Output of a DFT surrogate for possibly hypothetical materials (not first-principles results):

compound	space group	functional	V-number
Cs₂GdIO₆	P2₁/c	ML-r2SCAN shifted to the HSE06 gap	42.5
K₃Na₃Ce₂In₄S₁₂	C2/m	ML-r2SCAN+rVV10 shifted to the HSE06 gap	24.4
C₅H₂F₄O₂	P2₁/c	ML-r2SCAN+rVV10 shifted to the HSE06 gap	29.1
Cs₂Na₂Eu₄Ta₂O₁₃	C2/c	ML-r2SCAN shifted to the HSE06 gap	22.0
LaCl₃	Cmcm	ML-r2SCAN+rVV10 shifted to the HSE06 gap	34.8
Sn₅V₃O₁₂F	P6₃/m	ML-r2SCAN shifted to the HSE06 gap	11.8
MnTcO₄Cl	C2/m	ML-r2SCAN shifted to the HSE06 gap	7.9
C₂H₃F₃GaN	Pnma	ML-r2SCAN+rVV10 shifted to the HSE06 gap	71